Formula, Symmetry, Method, Result
Ge3 Pb1 Rb8 S12, No. 8, ML-r2SCAN+rVV10, estimated band gap 1.8 eV
monolayer WS2 on Nb2CS2, -, ML-r2SCAN+rVV10, rigid work of separation 0.3 J/m²